# Approximate values from a learned model for materials that may not exist

crystal, theory, remark, result
"ZnTe/Cd0.5Hg0.5Se heterojunction, (110) orientation, at the in-plane lattice constant of In0.17Ga0.83As", ML-HSE06 with spin–orbit coupling, this method failed a lab check, band offset VBM(ZnTe) − VBM(Hg0.5Cd0.5Se) 0.5 eV
GaAs/Hg0.375Zn0.625S on GaAs0.875P0.125(001), ML-HSE06 with spin–orbit coupling, this method failed a lab check, band offset VBM(GaAs) − VBM(Hg0.375Zn0.625S) 1.1 eV
GaAs/In0.875Al0.125As0.4375P0.5625 on GaP(001), ML-HSE06 with spin–orbit coupling, this method failed a lab check, band offset VBM(GaAs) − VBM(In0.875Al0.125As0.4375P0.5625) 0.1 eV
"GaP0.625As0.375/In0.625Al0.3125Ga0.0625P heterojunction, (001) orientation, at the in-plane lattice constant of GaP", ML-HSE06 with spin–orbit coupling, this method failed a lab check, band offset VBM(GaAs0.375P0.625) − VBM(In0.625Al0.3125Ga0.0625P) 0.2 eV
Hg0.0625Cd0.5Mg0.4375S0.125Se0.75Te0.125/In0.125Al0.875As on In0.25Ga0.75As(001), ML-HSE06 with spin–orbit coupling, this method failed a lab check, band offset VBM(Hg0.0625Cd0.5Mg0.4375S0.125Se0.75Te0.125) − VBM(In0.125Al0.875As) -0.5 eV
In0.3125Al0.4375Ga0.25As0.8125Sb0.1875/GaAs on GaAs(001), ML-HSE06 with spin–orbit coupling, this method failed a lab check, band offset VBM(In0.3125Al0.4375Ga0.25As0.8125Sb0.1875) − VBM(GaAs) 0.2 eV
"Al0.25In0.75As/Ga0.1875In0.8125As heterojunction, (001) orientation, at the in-plane lattice constant of Al0.6875Ga0.3125As", ML-HSE06 with spin–orbit coupling, this method failed a lab check, band offset VBM(In0.75Al0.25As) − VBM(In0.8125Ga0.1875As) -0.1 eV
In0.125Ga0.875P/GaAs0.4375P0.5625 on Ge(001), ML-HSE06 with spin–orbit coupling, this method failed a lab check, band offset VBM(In0.125Ga0.875P) − VBM(GaAs0.4375P0.5625) -0.2 eV
"AlP0.625As0.375/GaAs heterojunction, (110) orientation, at the in-plane lattice constant of Ge", ML-HSE06 with spin–orbit coupling, this method failed a lab check, band offset VBM(AlAs0.375P0.625) − VBM(GaAs) -0.8 eV
In0.1875Al0.8125As/In0.5625Ga0.4375P on InP(001), ML-HSE06 with spin–orbit coupling, this method failed a lab check, band offset VBM(In0.1875Al0.8125As) − VBM(In0.5625Ga0.4375P) -0.1 eV
"Ga0.8125Al0.1875As/In0.3125Al0.5625Ga0.125As heterojunction, (001) orientation, at the in-plane lattice constant of InP", ML-HSE06 with spin–orbit coupling, this method failed a lab check, band offset VBM(Al0.1875Ga0.8125As) − VBM(In0.3125Al0.5625Ga0.125As) 0.3 eV
"ZnTe/CdTe0.125Se0.875 heterojunction, (001) orientation, at the in-plane lattice constant of GaSb", ML-HSE06 with spin–orbit coupling, this method failed a lab check, band offset VBM(ZnTe) − VBM(CdSe0.875Te0.125) 0.6 eV
"In0.375Ga0.625As0.375Sb0.625/In0.0625Al0.8125Ga0.125As0.1875Sb0.8125 heterojunction, (001) orientation, at the in-plane lattice constant of AlSb", ML-HSE06 with spin–orbit coupling, this method failed a lab check, band offset VBM(In0.375Ga0.625As0.375Sb0.625) − VBM(In0.0625Al0.8125Ga0.125As0.1875Sb0.8125) 0.3 eV
GaAs0.9375P0.0625/In0.3125Al0.6875As on GaAs(001), ML-HSE06 with spin–orbit coupling, this method failed a lab check, band offset VBM(GaAs0.9375P0.0625) − VBM(In0.3125Al0.6875As) 0.2 eV
In0.3125Al0.0625Ga0.625As0.6875Sb0.3125/In0.5Ga0.5As on InP(001), ML-HSE06 with spin–orbit coupling, this method failed a lab check, band offset VBM(In0.3125Al0.0625Ga0.625As0.6875Sb0.3125) − VBM(In0.5Ga0.5As) 0.3 eV
"Ge0.71875Si0.28125/Sn0.125Si0.875 heterojunction, (001) orientation, at the in-plane lattice constant of Si0.75Ge0.25", ML-HSE06 with spin–orbit coupling, this method failed a lab check, band offset VBM(Si0.28125Ge0.71875) − VBM(Si0.875Sn0.125) 0.3 eV